crystal	symmetry	theory	predicted VBM–CBM gap [eV]
C₁₉H₁₅P₃	P1̄	ML-HSE06	3.9
ordered Cd₀.₂₅Zn₀.₇₅Se	Pmn2₁	ML-HSE06	2.2
Ga₄As₄H₄NBr₃	Pm	ML-HSE06	1.7
Al₁₅Ag₁₆AsSe₈S₂₄	P1	ML-HSE06	2.4